Calculated results with some random noise added

1. monoclinic HfO2 (space group P2_1/c, #14), indium–silicon defect pair (In_Hf–Si_Hf): approximate HSE06 hybrid DFT (remark: some electrons of In_Hf–Si_Hf(-3) may be the host's own; some electrons of Si_Hf(-2) may be the host's own) pair binding energy (In_Hf⁻ + Si_Hf²⁻ ⇌ (In_Hf-Si_Hf)³⁻, positive = bound) -0.02 eV